Machine-learning estimates for known or invented materials:

When Ge₄₈Se₃₂Sb₁₄S₆ glass is calculated with ML-r²SCAN (remark: a learned potential made the glass), the static dielectric constant is 23.5.